Learned estimates of DFT results for possibly hypothetical materials (not first-principles results):

| Compound | Symmetry | Theory | Result |
|---|---|---|---|
| Al3BC3 | P63/mmc | ML-r2SCAN | refractive index anisotropy (Δn) 0.463 |
| Sr2Nb2O13S3 | P21/c | ML-r2SCAN | electron m* (∥ c) 3.9 m_0 |
| Y5AuGa4 | P4/mmm | ML-r2SCAN | bulk modulus −V(∂P/∂V) 72 GPa |
| Ru27Pd2Cu9Al4Mn6 | Pmmm | ML-r2SCAN | imaginary part of the interband dielectric function at 0.75 eV 96 |